Machine-learning estimates for materials that may not exist (not calculations).

[ML-r²SCAN] Th3P4-type Th3As4(211) surface: surface energy = 1.20 J/m2